Task: estimate the ML-r2SCAN+rVV10 result for PdWS4 (space group Pmn21).
Answer: shear modulus 17.5 GPa

Q: What does ML-r2SCAN with HSE06's shift give for amorphous 49.1Ta2O5-16.1Al2O3-13.4Bi2O3-21.4PbO (mol%) (remark: a learned potential made the glass; this method failed a lab check)?
A: The predicted Tauc gap is 4.33 eV.

Q: What does ML-r2SCAN give for CaPt8 (space group No. 2)?
A: The bulk modulus B is 209 GPa.

Task: estimate the ML-r2SCAN+rVV10 result for SnGeSF2 (space group No. 12).
Answer: hole effective mass m_p* 0.98 m₀

Q: What does ML-HSE06 give for Rb10Sr10Ta5Cl12F8 (space group No. 8)?
A: The predicted electronic band gap is 0.47 eV.

Q: What does ML-r2SCAN+rVV10 give for monolayer h-BN on Ag(110)?
A: The unrelaxed separation energy per unit area is 0.39 J/m².

Task: estimate the ML-r2SCAN+rVV10 result for FrRbNiBiSe8 (space group No. 2).
Answer: hole effective mass m_p* 3.9 m₀

Task: estimate the ML-r2SCAN+rVV10 with HSE06 band edges result for the orthorhombic PdP2O6(010)/cubic Xe(111) heterointerface.
Answer: VBO (PdP2O6 − Xe) -1.13 eV

Task: estimate the ML-r2SCAN+rVV10 result for Ir(111) on a TiSi-terminated Ti5Si3(10−11) substrate (remark: this method failed a lab check).
Answer: ideal work of separation 4.95 J/m²

Task: estimate the ML-r2SCAN+rVV10 result for Sn(101)/1L-BiOBr.
Answer: unrelaxed separation energy per unit area 0.26 J/m²

Task: estimate the ML-r2SCAN with HSE06 band edges result for Rh2Sb on Si(001), with segregated H (remark: this method failed a lab check).
Answer: electron barrier height 0.61 eV

Task: estimate the ML-r2SCAN result for the (331) surface of LiCaPdSb (space group F-43m).
Answer: fluorine adsorption energy calculated with the r²SCAN functional -2.41 eV

Task: estimate the ML-r2SCAN+rVV10 with HSE06 band edges result for a film of cubic Mo(100) on InCl(110) [Cmcm] (remark: this method failed a lab check).
Answer: electron barrier height 0.64 eV

Task: estimate the ML-r2SCAN+rVV10 result for Y2Br5Cl(-111) (space group No. 1).
Answer: specific surface energy 0.19 J/m²

Q: What does ML-r2SCAN+rVV10 give for P3121 BaZnO2(0001) on Fdd2 Ag2O3(010) (remark: this method failed a lab check)?
A: The ideal work of separation is 2.34 J/m².

Task: estimate the ML-r2SCAN+U result for GaWOF2 (space group No. 123).
Answer: effective mass of electrons 0.35 m₀

Q: What does ML-r2SCAN give for Hf7TiIn4Co (space group No. 123)?
A: The bulk modulus B is 111 GPa.

Task: estimate the ML-r2SCAN result for HfTaCo2 (space group No. 123).
Answer: shear modulus 81 GPa

Task: estimate the ML-r2SCAN+rVV10 result for amorphous 63.9SnO2-20.5Ga2O3-15.7MgO (mol%) (remark: a learned potential made the glass).
Answer: E_form -1.94 eV atom⁻¹

Q: What does ML-r2SCAN give for DyIr2B2 (space group No. 70) (remark: 4f levels left out)?
A: The predicted electronic band gap is 0.00 eV.

Task: estimate the ML-r2SCAN+rVV10 result for Ca2N/1L-GaSe.
Answer: unrelaxed separation energy per unit area 1.47 J/m²

Q: What does ML-G0W0 with spin-orbit coupling give for GaGeSe3 (space group P-31m)?
A: The predicted electronic band gap is 1.46 eV.

Q: What does ML-r2SCAN+rVV10 give for tetragonal In(101) on top of Zr5Ga3C(10-10) [P63/mcm], coincidence cell 2 (remark: this method failed a lab check)?
A: The ideal work of separation is 2.09 J/m².

Task: estimate the ML-RPBE result for the (131) surface of La2Pd4Ge3 (space group Cmce).
Answer: *OH adsorption energy ΔE from RPBE -1.13 eV

Task: estimate the ML-HSE06 result for C11H10CdN2O5 (space group No. 2).
Answer: predicted electronic band gap 4.19 eV

Task: estimate the ML-r2SCAN result for BaSrSmSbO6 (space group No. 216).
Answer: hole effective mass m_p* 2.34 m₀

Q: What does ML-r2SCAN+rVV10 with HSE06 band edges give for the monoclinic InNbO4(010)/monoclinic Ba2TiO4(001) heterointerface, coincidence cell 2?
A: The VBO (InNbO4 − Ba2TiO4) is -0.84 eV.

Q: What does ML-r2SCAN with HSE06's shift give for amorphous Nb77N23 oxide (remark: a learned potential made the glass; this method failed a lab check)?
A: The predicted Tauc gap is 3.95 eV.

Task: estimate the ML-r2SCAN+rVV10 with HSE06 band edges result for Co(0001) on a MgSiN2(100) substrate.
Answer: electron barrier height 3.14 eV

Q: What does ML-r2SCAN+rVV10 give for Pm-3m RuAl(100) on P42/mnm SnO2(100) (remark: this method failed a lab check)?
A: The ideal work of separation is 2.89 J/m².

Q: What does ML-r2SCAN give for a neutral missing Se atom in Ba2HfOsSe6 (space group No. 225) (Se-rich)?
A: The ΔE_f is 1.68 eV.

Q: What does ML-r2SCAN give for Y and Ge on each other's sites in Y2Mo2Ge2C (space group C2/m) (charge: 0)?
A: The total energy change on exchanging the positions of two nearby atoms is 4.62 eV.